Surrogate-model predictions

Calculations on a K interstitial beside C substituting for Si in beta-Si3N4 with ML-predicted HSE06 (remark: shallow levels aren't counted) yield a thermodynamic 0/-1 level above the valence band of 3.37 eV. Calculations on C on Mg's site next to Se on O's site in rock-salt MgO with ML-predicted HSE06 (remark: shallow levels aren't counted) yield a ε(-1/-2) referenced to the valence band edge of 5.46 eV. With ML-predicted HSE06, we obtain for In on Al's site next to interstitial Be in wurtzite AlN (remark: shallow levels aren't counted) a +2/0 ionization level above the VBM of 3.74 eV. With ML-estimated HSE06 hybrid DFT, we obtain for a defect pair of a Pt substitutional on Si and a vanadium substitutional on C in zinc-blende SiC (remark: shallow levels aren't counted) a charge-state transition level (+2/+1) referenced to the VBM of 0.08 eV. Calculations on Mn on Al's site next to interstitial Be in α-Al2O3 with estimated HSE06 (remark: shallow levels aren't counted) yield a E(+1/0) − E_VBM of 5.82 eV. Calculations on the Ca_In substitutional defect and the Hf_In substitutional defect on neighbouring sites in bixbyite In2O3 with ML-HSE06 (remark: shallow levels aren't counted) yield a +1/0 charge-state transition energy above the VBM of 0.32 eV. With estimated HSE06, we obtain for N on C's site next to interstitial Cr in C (space group Fd-3m) (remark: shallow levels aren't counted) a +2/+1 charge-state transition energy above the VBM of 0.72 eV. With ML-estimated HSE06, we obtain for Hf replacing a B atom next to a B_i interstitial in cubic BN (remark: shallow levels aren't counted) a transition level above valence band (-1/-2) of 5.6 eV. With ML-predicted HSE06, we obtain for Nb on Ga's site next to interstitial Li in wurtzite GaN (space group P63mc) (remark: shallow levels aren't counted) a transition level above valence band (+2/+1) of 2.13 eV. Calculations on Mg substituting for La adjacent to the O_i defect in hexagonal La2O3 (space group P-3m1) with surrogate HSE06 (remark: shallow levels aren't counted) yield a transition level above valence band (+1/-1) of 1.11 eV. With surrogate HSE06, we obtain for C on Se's site next to Zr on Zn's site in zinc-blende ZnSe (space group F-43m) (remark: shallow levels aren't counted) a ε(+1/0) above the valence band maximum of 0.29 eV. Calculations on substitutional tin on the indium sublattice beside cadmium replacing a gallium atom in InGaZnO4 (space group P2/m) (an ordered alloy) with ML-HSE06 (remark: shallow levels aren't counted) yield a position of the +1/0 level above the VBM of 0.34 eV. With surrogate HSE06, we obtain for I on the O sublattice in the first coordination shell of As on the Ga sublattice in β-Ga2O3 (remark: shallow levels aren't counted) a ε(+5/+3) referenced to the valence band edge of 0.11 eV. With surrogate HSE06, we obtain for the first-neighbour pair formed by Sc on the Zn sublattice and N substituting for O in wurtzite ZnO (remark: shallow levels aren't counted) a transition level above valence band (+1/0) of 0.7 eV. With surrogate HSE06, we obtain for Sc on Si's site next to a vacancy of Si in α-quartz SiO2 (remark: shallow levels aren't counted) a transition level for -1/-2 relative to the VBM of 4.37 eV. Calculations on a complex of Ca substituting for Hf and one Ni atom in an interstitial position at nearest-neighbour separation in monoclinic HfO2 (space group P21/c) with estimated HSE06 (remark: shallow levels aren't counted) yield a thermodynamic -1/-2 level above the valence band of 3.84 eV. With estimated HSE06, we obtain for an empty Hf lattice site paired with Cd occupying one Hf site at nearest-neighbour distance in HfZrO4 (space group Pc) (an ordered alloy) (remark: shallow levels aren't counted) a transition level above valence band (-3/-4) of 2.18 eV. With ML-estimated HSE06, we obtain for Mg occupying one Hf site in the first coordination shell of substitutional W on the Si site in hafnon, HfSiO4 (remark: shallow levels aren't counted) a transition level above valence band (+2/0) of 0.31 eV. With ML-estimated HSE06, we obtain for the P_In-Li_i complex in zinc-blende InP (space group F-43m) (remark: shallow levels aren't counted) a transition level above valence band (+3/+1) of 0.48 eV. Calculations on a Ni_i interstitial beside substitutional platinum on the silicon sublattice in diamond cubic Si (space group Fd-3m) with ML-HSE06 (remark: shallow levels aren't counted) yield a +1/0 thermodynamic level (from VBM) of 0.25 eV. Calculations on the nearest-neighbour configuration of a single Lu atom replacing Ce and one Se atom in place of a host O atom in fluorite CeO2 with ML-estimated HSE06 (remark: shallow levels aren't counted) yield a transition level above valence band (+5/+3) of 0.87 eV. With surrogate HSE06, we obtain for Mg on the Al sublattice paired with the Al monovacancy at nearest-neighbour distance in zinc-blende AlAs (remark: shallow levels aren't counted) a -1/-2 thermodynamic level (from VBM) of 1.01 eV. Calculations on a C atom occupying an O site paired with P substituting for Cu in cuprite Cu2O with ML-HSE06 (remark: shallow levels aren't counted) yield a +1/0 charge-state transition energy above the VBM of 0.63 eV. With ML-predicted HSE06, we obtain for the Sn_Y-Be_i pair in cubic Y2O3 (remark: shallow levels aren't counted) a thermodynamic charge transition level (-1/-2) from the valence band of 5.28 eV.